{"compound": "lithiowodginite (LiTa₃O₈)", "system": "Li vacancy hopping, ion charge: 1, path: the easiest", "method": "ML-r2SCAN on a learned potential's paths", "migration barrier [eV]": 1.09}
{"compound": "MgAu₂", "space_group": "R-3m, No. 166", "system": "Au vacancy hopping, path: the easiest", "method": "ML-r2SCAN on a learned potential's paths", "migration barrier [eV]": 0.45}
{"compound": "Li₂Hg₄S₃O₆", "space_group": "P-1, No. 2", "system": "Li vacancy hopping, ion charge: 3, path: the easiest", "method": "ML-r2SCAN on a learned potential's paths", "migration barrier [eV]": 0.80}
{"compound": "InGeSe₃", "space_group": "P-31m, No. 162", "system": "Se vacancy hopping, ion charge: -2, path: the easiest", "method": "ML-HSE06 on a learned potential's paths", "migration barrier [eV]": 1.41}
{"compound": "ZnBeSe₂", "space_group": "Pmc2₁, No. 26", "system": "Be vacancy hopping, ion charge: 2, path: the easiest", "method": "ML-HSE06 on a learned potential's paths", "migration barrier [eV]": 1.32}
{"compound": "LaYbO₃ perovskite", "system": "O vacancy hopping, ion charge: -2, path: the easiest", "method": "ML-r2SCAN on a learned potential's paths", "migration barrier [eV]": 0.56}
{"compound": "LaMg₂", "space_group": "P6₃/mmc, No. 194", "system": "Mg vacancy hopping, path: the easiest", "method": "ML-r2SCAN on a learned potential's paths", "migration barrier [eV]": 0.42}
{"compound": "B27-TiB", "system": "B vacancy hopping, path: the easiest", "method": "ML-r2SCAN on a learned potential's paths", "migration barrier [eV]": 1.79}